Values estimated by a neural network for materials that may not exist:

We ran ML-r2SCAN+rVV10 on the (10-14) surface of MgPdO3 in R-3, #148 and found that its specific surface energy is 1.9 J m-2. When a TiB/Ge (110) stack is calculated with ML-r2SCAN with HSE06 band edges (remark: this method failed a lab check), the Φ_Bn is 0.5 eV. We ran ML-r2SCAN+rVV10 on K2TcBr5F in I4mm, #107 and found that its estimated band gap E_g is 1.7 eV. When the (11-20) surface of Pb3W2O9 in R-3c is calculated with ML-r2SCAN, the specific surface energy is 0.3 J m-2. When the (130) surface of RbScCdPo2Te in Cmcm, #63 is calculated with ML-r2SCAN+rVV10, the VBM depth below vacuum is 4.5 eV. We ran ML-r2SCAN on BaLu2O4 in P4/mbm and found that its ΔH_f is -3.5 eV per atom. When the (001) surface of Sr2Mg3ZnNiIr in Pmmm is calculated with ML-RPBE, the ΔE_O (RPBE) is -1.5 eV. We ran ML-PBEsol on NaIn3Pt2Ge2 in P3m1, #156 and found that its shear modulus is 27 GPa.